Machine-learning estimates, not calculations

Within surrogate r2SCAN+rVV10, a TaAs$_{2}$(20$\bar{1}$) [C2/m]/TbHg(100) [Pm$\bar{3}$m] junction is found to have a work of separation of 2.9 J/m².
a Ti$_{2}$AlN(0001) [P6$_{3}$/mmc]/Th$_{3}$N$_{4}$(0001) [R$\bar{3}$m] junction was studied in surrogate r2SCAN+rVV10 (remark: this method failed a lab check: work of separation), where its work of separation equals 3.63 J/m².
an YNi$_{2}$(110) [Fd$\bar{3}$m]/Ti$_{5}$Si$_{3}$(10$\bar{1}$0) [P6$_{3}$/mcm] junction was studied in surrogate r2SCAN+rVV10, where its work of separation equals 4.1 J/m².
Within surrogate r2SCAN+rVV10, Fddd TiSi2(001) on Pm-3m FeCo(110) is found to have a work of separation of 4.43 J/m².
a film of CuPd(110) on O-terminated PtCoO$_{2}$(0001) (delafossite type) was studied in surrogate r2SCAN+rVV10 (remark: this method has passed no lab check, and failed one on pairs that react), where its work of separation equals 2.84 J/m².
Within surrogate r2SCAN+rVV10, a TiC(100) [Fm$\bar{3}$m]/CoSn(10$\bar{1}$0) [P6/mmm] junction is found to have a work of separation of 2.26 J/m².
Within surrogate r2SCAN+rVV10, I4/mcm Mo2B(001) on P63mc InN(10-10) (remark: this method failed a lab check: work of separation) is found to have a work of separation of 3.16 J/m².
Within surrogate r2SCAN+rVV10, a NbIr(100) [P4/mmm]/Mo$_{5}$Si$_{3}$(110) [I4/mcm] junction is found to have a work of separation of 4.83 J/m².
a film of Ba(110) on ZnO(11$\bar{2}$0) (wurtzite type) was studied in surrogate r2SCAN+rVV10 (remark: this method failed a lab check: a work of adhesion's change between two substrates), where its work of separation equals 1.51 J/m².
Within surrogate r2SCAN+rVV10, a film of CoAl(110) on B-terminated HfB$_{2}$(0001) (aluminium diboride type) (remark: this method has passed no lab check, and failed one on pairs that react) is found to have a work of separation of 4.53 J/m².
Within surrogate r2SCAN+rVV10, a ScGe$_{2}$(010) [Cmcm]/NdPt$_{2}$(100) [Fd$\bar{3}$m] junction is found to have a work of separation of 3.35 J/m².
Within surrogate r2SCAN+rVV10, a LaPt$_{2}$(110) [Fd$\bar{3}$m]/CrB$_{4}$(101) [Pnnm] junction is found to have a work of separation of 2.94 J/m².
a LaOCl(001) [P4/nmm]/ZrCl$_{2}$(0001) [R3m] junction was studied in surrogate r2SCAN+rVV10, where its work of separation equals 0.23 J/m².
a Nd(0001) [P6$_{3}$/mmc]/ZrSi(111) [Cmcm] junction was studied in surrogate r2SCAN+rVV10, where its work of separation equals 2.48 J/m².
Within surrogate r2SCAN+rVV10, a ZrRu(111) [Pm$\bar{3}$m]/Rb$_{2}$O(111) [Fm$\bar{3}$m] junction (remark: this method failed a lab check: work of separation) is found to have a work of separation of 1.76 J/m².
a LiPd(0001) [P$\bar{6}$m2]/Hf$_{3}$Te$_{2}$(001) [I4/mmm] junction was studied in surrogate r2SCAN+rVV10, where its work of separation equals 1.27 J/m².